Machine-learning estimates, not calculations

formula  space group  system  functional  result
wurtzite GaN  -  complex formed by a selenium dopant on a nitrogen site and an arsenic dopant on a nitrogen site  ML-HSE06  E<sub>b</sub> for neutral defects (positive = bound) 0 eV
4H-SiC  -  complex formed by a selenium dopant on a carbon site and a nitrogen dopant on a silicon site  ML-estimated HSE06  E<sub>b</sub> for N<sub>Si</sub><sup>-1</sup> + Se<sub>C</sub><sup>0</sup> → (N<sub>Si</sub>–Se<sub>C</sub>)<sup>-1</sup> (positive = bound) 2.41 eV
ferroelectric orthorhombic HfO<sub>2</sub>  -  complex formed by a phosphorus dopant on a hafnium site and a carbon dopant on an oxygen site  estimated HSE06  E<sub>b</sub> for C<sub>O</sub><sup>+6</sup> + P<sub>Hf</sub><sup>+1</sup> → (C<sub>O</sub>–P<sub>Hf</sub>)<sup>+7</sup> (positive = bound) 0.32 eV
alpha-quartz SiO<sub>2</sub>  P3<sub>2</sub>21  complex formed by a sulfur dopant on an oxygen site and a lithium dopant on a silicon site  estimated HSE06  E<sub>b</sub> for Li<sub>Si</sub><sup>-3</sup> + S<sub>O</sub><sup>0</sup> → (Li<sub>Si</sub>–S<sub>O</sub>)<sup>-3</sup> (positive = bound) 0.96 eV
α-Al<sub>2</sub>O<sub>3</sub>  R-3c  complex formed by an aluminum vacancy defect and an iron dopant on an aluminum site  ML-HSE06  E<sub>b</sub> for Fe<sub>Al</sub><sup>-1</sup> + Vac<sub>Al</sub><sup>-3</sup> → (Fe<sub>Al</sub>–Vac<sub>Al</sub>)<sup>-4</sup> (positive = bound) -0.97 eV
β-Si3N4  P63/m  interstitial H next to interstitial vanadium (V, which isn't a vacancy)  ML-estimated HSE06  E<sub>b</sub> for H<sub>i</sub><sup>+1</sup> + vanadium<sub>i</sub><sup>0</sup> → (H<sub>i</sub>–vanadium<sub>i</sub>)<sup>+1</sup> (positive = bound) 1.94 eV